# Predictions of a model fitted to DFT

La9Sb2Te6P in C2/c, Te and La on each other's sites, charge: 0
functional: ML-r2SCAN+rVV10
formation energy of a pair of neighbouring anti-site defects: 6.63 eV

K2O4Ti in C2/c, K and Ti on each other's sites, charge: 0
functional: ML-r²SCAN
formation energy of a pair of neighbouring anti-site defects: 3.28 eV

YGe in Cmcm, Y and Ge on each other's sites, charge: 0
functional: ML-r²SCAN
formation energy of a pair of neighbouring anti-site defects: 5.16 eV

Co3C in Pnma, C and Co on each other's sites, charge: 0
functional: ML-r²SCAN
formation energy of a pair of neighbouring anti-site defects: 3.97 eV